Estimated by a model fitted to DFT

2H-aluminum nitride, strontium-for-aluminum substitution next to a selenium-for-nitrogen substitution (Sr$_{Al}$–Se$_{N}$)
functional: ML-estimated DFT-HSE06
pairing energy (neutral defects, energy released on pairing): 4.8 eV

3C-silicon carbide, fluorine interstitial defect next to a magnesium-for-carbon substitution (F$_{i}$–Mg$_{C}$)
functional: ML-predicted DFT-HSE06
pairing energy (Mg$_{C}^{1+}$ + F$_{i}^{1-}$ → (Mg$_{C}$-F$_{i}$)$^{0}$, energy released on pairing): 2.1 eV

c-indium sesquioxide, copper-for-indium substitution next to a calcium-for-indium substitution (Cu$_{In}$–Ca$_{In}$)
functional: ML-DFT-HSE06
pairing energy (neutral defects, energy released on pairing): 0.85 eV

h-BN (space group P63/mmc), As on B's site next to Ga on N's site
functional: ML-estimated DFT-HSE06
pairing energy (As$_{B}^{2+}$ + Ga$_{N}^{0}$ → (As$_{B}$-Ga$_{N}$)$^{2+}$, energy released on pairing): 2.53 eV

cubic diamond (carbon), nitrogen interstitial defect next to a substitutional magnesium atom (N$_{i}$–Mg$_{C}$)
functional: surrogate DFT-HSE06
pairing energy (Mg$_{C}^{1-}$ + N$_{i}^{0}$ → (Mg$_{C}$-N$_{i}$)$^{1-}$, energy released on pairing): 3.52 eV

α-stannous oxide (space group P4/nmm, tetragonal), tin vacancy next to a silicon-for-tin substitution (V$_{Sn}$–Si$_{Sn}$)
functional: ML-DFT-HSE06
pairing energy (Si$_{Sn}^{0}$ + V$_{Sn}^{2-}$ + 2 h⁺ → (Si$_{Sn}$-V$_{Sn}$)$^{0}$, energy released on pairing): 0.5 eV

zinc-blende InP (space group F-43m), Mg on In's site next to W on In's site
functional: ML-DFT-HSE06
pairing energy (Mg$_{In}^{1-}$ + W$_{In}^{3+}$ → (Mg$_{In}$-W$_{In}$)$^{2+}$, energy released on pairing): 0.75 eV

beta-silicon nitride, rhenium-for-silicon substitution next to a hafnium-for-silicon substitution (Re$_{Si}$–Hf$_{Si}$)
functional: surrogate DFT-HSE06
pairing energy (Hf$_{Si}^{2-}$ + Re$_{Si}^{1-}$ → (Hf$_{Si}$-Re$_{Si}$)$^{3-}$, energy released on pairing): 0.33 eV

rhombohedral LaAlO3 (space group R-3c), B on La's site next to a vacancy of La
functional: estimated DFT-HSE06
pairing energy (p-type limit, E$_F$ = E$_v$, energy released on pairing): 0.6 eV

monoclinic zirconium oxide (space group P2$_1$/c, monoclinic), copper interstitial defect next to a gallium-for-zirconium substitution (Cu$_{i}$–Ga$_{Zr}$)
functional: surrogate DFT-HSE06
pairing energy (Ga$_{Zr}^{1-}$ + Cu$_{i}^{1+}$ → (Ga$_{Zr}$-Cu$_{i}$)$^{0}$, energy released on pairing): 0.83 eV

α-quartz silicon dioxide (space group P3$_2$21, trigonal), silicon vacancy next to a magnesium-for-silicon substitution (V$_{Si}$–Mg$_{Si}$)
functional: ML-predicted DFT-HSE06
pairing energy (Mg$_{Si}^{1+}$ + V$_{Si}^{0}$ → (Mg$_{Si}$-V$_{Si}$)$^{1+}$, energy released on pairing): 3.46 eV

zinc-blende Si$_{0.5}$Ge$_{0.5}$ (space group F$\bar{4}$3m, cubic), fluorine interstitial defect next to a copper-for-germanium substitution (F$_{i}$–Cu$_{Ge}$), modeled as an ordered alloy
functional: ML-predicted DFT-HSE06
pairing energy (Cu$_{Ge}^{1-}$ + F$_{i}^{1-}$ → (Cu$_{Ge}$-F$_{i}$)$^{2-}$, energy released on pairing): 0.67 eV

HfO2 (space group Pca21), C on Hf's site next to Ta on Hf's site
functional: estimated DFT-HSE06
pairing energy (neutral defects, energy released on pairing): 1 eV

hafnon (hafnium orthosilicate), copper interstitial defect next to a chlorine interstitial defect (Cu$_{i}$–Cl$_{i}$)
functional: ML-predicted DFT-HSE06
pairing energy (neutral defects, energy released on pairing): 3.44 eV

beta-gallia, sodium interstitial defect next to a molybdenum-for-gallium substitution (Na$_{i}$–Mo$_{Ga}$)
functional: estimated DFT-HSE06
pairing energy (n-type limit, E$_F$ = E$_c$, energy released on pairing): 0.09 eV

alpha-germanium, substitutional barium atom next to a substitutional boron atom (Ba$_{Ge}$–B$_{Ge}$)
functional: ML-estimated DFT-HSE06
pairing energy (neutral defects, energy released on pairing): 1.06 eV

wurtzite zinc(II) oxide, copper-for-zinc substitution next to a carbon-for-oxygen substitution (Cu$_{Zn}$–C$_{O}$)
functional: ML-DFT-HSE06
pairing energy (C$_{O}^{1-}$ + Cu$_{Zn}^{0}$ → (C$_{O}$-Cu$_{Zn}$)$^{1-}$, energy released on pairing): 0.69 eV

wurtzite gallium(III) nitride (space group P6$_3$mc, hexagonal), lithium interstitial defect next to an yttrium-for-gallium substitution (Li$_{i}$–Y$_{Ga}$)
functional: ML-estimated DFT-HSE06
pairing energy (E$_F$ = E$_v$ + E$_g$/2, energy released on pairing): 0.11 eV

Cu$_2$O (dicopper oxide) (space group Pn$\bar{3}$m, cubic), carbon-for-copper substitution next to a beryllium-for-copper substitution (C$_{Cu}$–Be$_{Cu}$)
functional: ML-predicted DFT-HSE06
pairing energy (Be$_{Cu}^{0}$ + C$_{Cu}^{0}$ → (Be$_{Cu}$-C$_{Cu}$)$^{0}$, energy released on pairing): 1.18 eV

diamond cubic silicon (space group Fd$\bar{3}$m, cubic), cobalt interstitial defect next to a chlorine interstitial defect (Co$_{i}$–Cl$_{i}$)
functional: ML-DFT-HSE06
pairing energy (Cl$_{i}^{1+}$ + Co$_{i}^{1+}$ → (Cl$_{i}$-Co$_{i}$)$^{2+}$, energy released on pairing): 0.01 eV

InGaZnO$_4$ (IGZO) (space group P2/m, monoclinic), scandium-for-zinc substitution next to a magnesium-for-gallium substitution (Sc$_{Zn}$–Mg$_{Ga}$), modeled as an ordered alloy
functional: ML-DFT-HSE06
pairing energy (Mg$_{Ga}^{1-}$ + Sc$_{Zn}^{1+}$ → (Mg$_{Ga}$-Sc$_{Zn}$)$^{0}$, energy released on pairing): 0.42 eV

cubic yttrium(III) oxide (space group Ia$\bar{3}$, cubic), cobalt interstitial defect next to an aluminum-for-yttrium substitution (Co$_{i}$–Al$_{Y}$)
functional: surrogate DFT-HSE06
pairing energy (Al$_{Y}^{0}$ + Co$_{i}^{0}$ → (Al$_{Y}$-Co$_{i}$)$^{0}$, energy released on pairing): 0.64 eV

rutile GeO2 (space group P42/mnm), Be on Ge's site next to P on Ge's site
functional: estimated DFT-HSE06
pairing energy (E$_F$ = E$_v$ + E$_g$/2, energy released on pairing): 1.13 eV

2H-tungsten diselenide (space group P6$_3$/mmc, hexagonal), tantalum-for-tungsten substitution next to a rhenium-for-tungsten substitution (Ta$_{W}$–Re$_{W}$)
functional: ML-DFT-HSE06
pairing energy (Re$_{W}^{1+}$ + Ta$_{W}^{1-}$ → (Re$_{W}$-Ta$_{W}$)$^{0}$, energy released on pairing): 0.37 eV

CuAu-I ordered In$_{0.5}$Ga$_{0.5}$As, zinc-for-gallium substitution next to a hafnium-for-indium substitution (Zn$_{Ga}$–Hf$_{In}$), modeled as an ordered alloy
functional: ML-estimated DFT-HSE06
pairing energy (Hf$_{In}^{1+}$ + Zn$_{Ga}^{1-}$ → (Hf$_{In}$-Zn$_{Ga}$)$^{0}$, energy released on pairing): 0.28 eV

2H-MoS2 (space group P63/mmc), Al on Mo's site next to Re on Mo's site
functional: estimated DFT-HSE06
pairing energy (Al$_{Mo}^{2-}$ + Re$_{Mo}^{1+}$ → (Al$_{Mo}$-Re$_{Mo}$)$^{1-}$, energy released on pairing): 0.85 eV

rock-salt magnesia, magnesium vacancy next to a bromine-for-oxygen substitution (V$_{Mg}$–Br$_{O}$)
functional: estimated DFT-HSE06
pairing energy (n-type limit, E$_F$ = E$_c$, energy released on pairing): 2.02 eV

anatase titania, aluminum-for-titanium substitution next to a silver-for-titanium substitution (Al$_{Ti}$–Ag$_{Ti}$)
functional: estimated DFT-HSE06
pairing energy (E$_F$ = E$_v$ + E$_g$/2, energy released on pairing): 0.03 eV

corundum (aluminium oxide), magnesium-for-aluminum substitution next to a copper-for-aluminum substitution (Mg$_{Al}$–Cu$_{Al}$)
functional: surrogate DFT-HSE06
pairing energy (Cu$_{Al}^{1+}$ + Mg$_{Al}^{1+}$ → (Cu$_{Al}$-Mg$_{Al}$)$^{2+}$, energy released on pairing): 0.24 eV

sphalerite zinc telluride, fluorine interstitial defect next to a tantalum-for-zinc substitution (F$_{i}$–Ta$_{Zn}$)
functional: estimated DFT-HSE06
pairing energy (p-type limit, E$_F$ = E$_v$, energy released on pairing): 0.23 eV

rutile SnO2 (space group P42/mnm), K on Sn's site next to interstitial Li
functional: ML-DFT-HSE06
pairing energy (K$_{Sn}^{3-}$ + Li$_{i}^{1+}$ → (K$_{Sn}$-Li$_{i}$)$^{2-}$, energy released on pairing): 1.67 eV

zinc-blende GaP (space group F-43m), Sc on Ga's site next to interstitial F
functional: estimated DFT-HSE06
pairing energy (E$_F$ = E$_v$ + E$_g$/2, energy released on pairing): 0.46 eV